ML estimates.

When melt-quenched amorphous 53.2Al2O3·13.5Sc2O3·13.5La2O3·19.8SiO2 is calculated with an ML model of a learned potential, the density ρ is 3.65 g/cm3. When Mg in Cu at 600 K is calculated with ML-DFT-r2SCAN, the free energy change per solute atom on segregation from the bulk to grain boundaries is -0.46 eV. We ran ML-r²SCAN+rVV10 on the (100) orthorhombic Mn2GeTe2S surface in Imm2 and found that its surface energy is 0.42 J/m2. When a dilute Sb impurity in hexagonal chromium in P63/mmc is calculated with ML-DFT-r2SCAN, the solution energy relative to the elemental solute is 0.90 eV. When Au(001) on AlPO4(10−12) (berlinite structure) is calculated with ML-r²SCAN+rVV10 with HSE06 band edges, the electron Schottky barrier is 3.31 eV. We ran ML-r²SCAN+rVV10 on 1L-MoSi2N4 supported on NbN(100) and found that its work per unit area to rigidly separate the interface is 0.66 J/m2. When Nd on Ag's site in AgCu2PS4 in Pmn21 is calculated with ML-DFT-HSE06 (remark: further charges may be stable; 4f levels left out), the trap level Et − Ev (0/+1) is 1.29 eV. We ran ML-DFT-r2SCAN on the PdSn4–c-BN(110) interface and found that its γ_int is 3.46 J/m2. When the Ga2AsP/Sc2Sn2O7 interface is calculated with ML-r²SCAN with hybrid band edges (remark: a learned potential made the glass; this method failed a lab check), the CBO (Sc2Sn2O7 relative to Ga2AsP) is -0.22 eV. We ran ML-DFT-r2SCAN on monoclinic aluminum phosphite in P21/c and found that its E_f is -2.23 eV atom⁻¹. When Zn0.625Hg0.375Se/CdTe0.375Se0.625 on a (001) In0.0625Ga0.9375Sb substrate is calculated with ML-HSE06+SOC (remark: this method failed a lab check), the VBO (Hg0.375Zn0.625Se relative to CdSe0.625Te0.375) is -0.06 eV. We ran ML-r²SCAN with HSE06's shift on melt-quenched amorphous 58WO3·42ZrO2 (remark: a learned potential made the glass; this method failed a lab check) and found that its predicted band gap energy by the Tauc method is 4.18 eV.